Tl-doped Ir at 600 K by ML-DFT (r2SCAN) → free energy of segregation to grain boundaries -1.14 eV
I-doped Cu at 400 K by ML-DFT (r2SCAN) → free energy of segregation to grain boundaries -1.32 eV
Ti-doped Co at 400 K by ML-DFT (r2SCAN) → free energy of segregation to grain boundaries -0.38 eV
P-doped Ni at 500 K by ML-DFT (r2SCAN) → free energy of segregation to grain boundaries -1.06 eV
F-doped Co at 450 K by ML-DFT (r2SCAN) → free energy of segregation to grain boundaries -1.32 eV
F-doped Ta at 700 K by ML-DFT (r2SCAN) → free energy of segregation to grain boundaries -1.40 eV
Ca-doped Ni at 400 K by ML-DFT (r2SCAN) → free energy of segregation to grain boundaries -1.65 eV
Co-doped Ti at 400 K by ML-DFT (r2SCAN) → free energy of segregation to grain boundaries -0.66 eV